Estimates from a network trained on simulations for materials that may not exist (not simulated directly).

Within ML-r2SCAN+rVV10, ZnHg$_3$S$_4$ (P$\bar{4}$3m) is found to have a phonon contribution to the Helmholtz free energy (T = 298 K) of -44 meV atom⁻¹. Within ML-r²SCAN, Pt$_9$Zr$_2$As (P4/mmm) is found to have a solar absorptance of an opaque sample of 43.5 %.